# Predictions of a model fitted to DFT for real and hypothetical materials (not simulated directly)

We ran ML-r2SCAN+rVV10 on Pm-3m KMgH3(110) on P-4m2 AlInAs2(100) [zincblende (110)] (remark: this method failed a lab check) and found that its work of separation is 1.33 J m-2.

We ran ML-r2SCAN+rVV10 on ZnCN2(110) covered by CaMoO4(101) (remark: this method failed a lab check) and found that its work of separation is 0.67 J m-2.